{"formula": "amorphous SiO2/HfO2 stack with an oxide layer whose cations are 75% tin and 25% dysprosium", "xc": "ML-r²SCAN", "remark": "a learned potential made the glass; this method failed a lab check; the HfO2 is largely crystalline", "threshold shift [V]": -0.101}
{"formula": "amorphous SiO2/HfO2 stack with an oxide layer whose cations are 75% polonium and 25% magnesium", "xc": "ML-r²SCAN", "remark": "a learned potential made the glass; this method failed a lab check; the HfO2 is largely crystalline", "threshold shift [V]": -0.782}
{"formula": "amorphous SiO2/HfO2 stack with an oxide layer whose cations are 75% lead and 25% protactinium", "xc": "ML-r²SCAN", "remark": "a learned potential made the glass; this method failed a lab check; the HfO2 is largely crystalline", "threshold shift [V]": -0.696}
{"formula": "amorphous SiO2/HfO2 with an oxide layer of 75% Cs and 25% Ga", "xc": "ML-r²SCAN", "remark": "a learned potential made the glass; this method failed a lab check; the HfO2 is largely crystalline", "threshold shift [V]": -1.750}